Surrogate-model predictions

When ScSe (100) (Fm-3m) covered by Nb3Te (100) (Pm-3n) is calculated with estimated r²SCAN+rVV10, the W_sep is 1.8 J/m².

When MgTiO3 (0001) (R-3) covered by Bi2Te3 (0001) (R-3m) is calculated with estimated r²SCAN+rVV10, the W_sep is 0.3 J/m².

We ran estimated r²SCAN+rVV10 on Pr2O2S (01-11) (P-3m1) covered by FeB (210) (Pnma) (remark: this method failed a lab check: work of separation) and found that its W_sep is 1.3 J/m².

When P (010) (Cmce) covered by NbIr (101) (P4/mmm) is calculated with estimated r²SCAN+rVV10 (remark: this method failed a lab check: work of separation), the W_sep is 2.6 J/m².